Machine-learning estimates, not calculations

{"formula": "TiB₂(0001) on top of t-ZrO₂(001)", "xc": "ML-predicted r²SCAN+rVV10", "remark": "this method failed a lab check: work of separation", "work of separation [J m⁻²]": 3.5}
{"formula": "Al(110) on top of ThNi₂(0001)", "xc": "ML-predicted r²SCAN+rVV10", "work of separation [J m⁻²]": 3.8}
{"formula": "Ir(001) on top of fluorite-type BaF₂(111)", "xc": "ML-predicted r²SCAN+rVV10", "remark": "this method failed a lab check: a work of adhesion's change between two substrates", "work of separation [J m⁻²]": 0.7}
{"formula": "Nb₄N₅(100) on top of Ni₂B(110)", "xc": "ML-predicted r²SCAN+rVV10", "work of separation [J m⁻²]": 3.7}
{"formula": "Fe₃Si(110) on top of SnO₂(100)", "xc": "ML-predicted r²SCAN+rVV10", "remark": "this method failed a lab check: work of separation", "work of separation [J m⁻²]": 2.8}
{"formula": "CuScO₂(112̄0) on top of KZnF₃(100)", "xc": "ML-predicted r²SCAN+rVV10", "work of separation [J m⁻²]": 1.3}
{"formula": "YZn(110) on top of MgCu₂(111)", "xc": "ML-predicted r²SCAN+rVV10", "work of separation [J m⁻²]": 2.9}
{"formula": "P6/mmm ScB2(10-11) on Pm-3m AuZn(110)", "xc": "ML-predicted r²SCAN+rVV10", "work of separation [J m⁻²]": 2.8}
{"formula": "Pd₂₀Te₇(112̄0) on top of Hf₃Si₂(100)", "xc": "ML-predicted r²SCAN+rVV10", "work of separation [J m⁻²]": 4.1}
{"formula": "Lu(101̄1) on top of Ba₃P₄(110)", "xc": "ML-predicted r²SCAN+rVV10", "remark": "this method failed a lab check: work of separation", "work of separation [J m⁻²]": 2}
{"formula": "P-31m Ta2N(0001) on P-3m1 CaMg2Bi2(0001)", "xc": "ML-predicted r²SCAN+rVV10", "remark": "this method failed a lab check: work of separation", "work of separation [J m⁻²]": 2}
{"formula": "Pnma NiGe(011) on R-3m Sr3P2O8(01-15)", "xc": "ML-predicted r²SCAN+rVV10", "remark": "this method failed a lab check: work of separation", "work of separation [J m⁻²]": 0.8}
{"formula": "P63/mmc Os(0001) on Pm-3m Ni3Si(111)", "xc": "ML-predicted r²SCAN+rVV10", "work of separation [J m⁻²]": 5.1}
{"formula": "rhombohedral LaAlO₃(101̄4) on top of CuBSe₂(101)", "xc": "ML-predicted r²SCAN+rVV10", "work of separation [J m⁻²]": 1.1}
{"formula": "LaPb₃(110) on top of LaYO₃(100)", "xc": "ML-predicted r²SCAN+rVV10", "remark": "this method failed a lab check: work of separation", "work of separation [J m⁻²]": 1.1}
{"formula": "Ir₃Si(110) on top of CoGa(110)", "xc": "ML-predicted r²SCAN+rVV10", "work of separation [J m⁻²]": 4.4}
{"formula": "RuAl(111) on top of TaB(010)", "xc": "ML-predicted r²SCAN+rVV10", "work of separation [J m⁻²]": 5.7}
{"formula": "P63/mmc NiAs(10-10) on Fm-3m Co2FeAl(111)", "xc": "ML-predicted r²SCAN+rVV10", "work of separation [J m⁻²]": 3.3}
{"formula": "Co₂MnSi(110) on top of PtSn₂(110)", "xc": "ML-predicted r²SCAN+rVV10", "work of separation [J m⁻²]": 2.5}
{"formula": "Zr₃Te(100) on top of BaO(100)", "xc": "ML-predicted r²SCAN+rVV10", "remark": "this method failed a lab check: work of separation", "work of separation [J m⁻²]": 1.5}
{"formula": "HfB₁₂(111) on top of Os(101̄0)", "xc": "ML-predicted r²SCAN+rVV10", "work of separation [J m⁻²]": 6}
{"formula": "MoC(112̄0) on top of hexagonal ZnS(0001)A [4H polytype]", "xc": "ML-predicted r²SCAN+rVV10", "remark": "this method failed a lab check: work of separation", "work of separation [J m⁻²]": 1.3}
{"formula": "Ti₂InN(0001) on top of MnS(100)", "xc": "ML-predicted r²SCAN+rVV10", "remark": "this method failed a lab check: work of separation", "work of separation [J m⁻²]": 2.7}
{"formula": "Co₂Al₉(001) on top of BaAg₂(121)", "xc": "ML-predicted r²SCAN+rVV10", "work of separation [J m⁻²]": 1.8}
{"formula": "Ni₃N(101̄1) on top of Sc₂O₂S(0001)", "xc": "ML-predicted r²SCAN+rVV10", "remark": "this method failed a lab check: work of separation", "work of separation [J m⁻²]": 1.7}
{"formula": "Mg(0001) on top of Bi₂Te₂Se(0001)", "xc": "ML-predicted r²SCAN+rVV10", "remark": "this method failed a lab check: work of separation", "work of separation [J m⁻²]": 0.5}
{"formula": "Cu(110) on top of Sr₂NBr(101̄4)", "xc": "ML-predicted r²SCAN+rVV10", "remark": "this method failed a lab check: work of separation", "work of separation [J m⁻²]": 1.2}
{"formula": "Cmcm ScSi(010) on R-3m LaSb5O12(10-14)", "xc": "ML-predicted r²SCAN+rVV10", "remark": "this method failed a lab check: work of separation", "work of separation [J m⁻²]": 2.2}
{"formula": "Ni₃S₂(011̄2) on top of LaMg(110)", "xc": "ML-predicted r²SCAN+rVV10", "work of separation [J m⁻²]": 3.2}
{"formula": "NiB(010) on top of In(110)", "xc": "ML-predicted r²SCAN+rVV10", "work of separation [J m⁻²]": 1.9}
{"formula": "Au(100) on top of ScAl₃(111)", "xc": "ML-predicted r²SCAN+rVV10", "work of separation [J m⁻²]": 3.1}
{"formula": "ScAs(100) on top of TaIr₃(111)", "xc": "ML-predicted r²SCAN+rVV10", "work of separation [J m⁻²]": 2.8}